# Neural-network predictions (not calculations)

crystal & symmetry & method & highest polar longitudinal frequency [cm-1] \\
\hline
F$_{2}$SbP & I$\bar{4}$2d, #122 & ML-r2SCAN and r2SCAN+rVV10 & 607 \\
Li7NbO6 & R3 & ML-r2SCAN & 809 \\
BaSc2S4 & Pnma & ML-r2SCAN and r2SCAN+rVV10 & 387 \\
BiP$_{12}$Ir$_{3}$O$_{36}$ & Aea2, #41 & ML-r2SCAN and HSE06 & 1369 \\
Os$_{2}$CaO$_{6}$ & Pmc2$_{1}$, #26 & ML-r2SCAN+rVV10 and r2SCAN & 820 \\
RhAuF6 & P-1 & ML-r2SCAN and HSE06 & 658 \\
SnTcCs$_{2}$IBr$_{7}$ & P2$_{1}$/c, #14 & ML-r2SCAN and r2SCAN+rVV10 & 249 \\
Ga$_{2}$In$_{2}$GeSb$_{2}$S & I$\bar{4}$2m, #121 & ML-r2SCAN and r2SCAN+rVV10 & 294 \\
GaAcCaO$_{4}$ & I4mm, #107 & ML-r2SCAN & 699 \\
YTlTe$_{2}$ & R$\bar{3}$m, #166 & ML-r2SCAN and r2SCAN+rVV10 & 185 \\
As2ScSbO6 & Pmc21 & ML-PBEsol+U & 836 \\
W$_{2}$MgCO$_{8}$ & Pna2$_{1}$, #33 & ML-PBEsol+U & 1465 \\
Ir$_{2}$Y$_{2}$Ba$_{3}$O$_{12}$ & Pn$\bar{3}$m, #224 & ML-r2SCAN & 750 \\
SrBr$_{2}$ (strontium bromide) & Pnma, #62 & ML-r2SCAN+rVV10 and PBEsol+U & 179 \\
Be$_{3}$Rb$_{2}$S$_{4}$ & Ibam, #72 & ML-r2SCAN & 628 \\
BaSbVO6 & P312 & ML-r2SCAN & 724 \\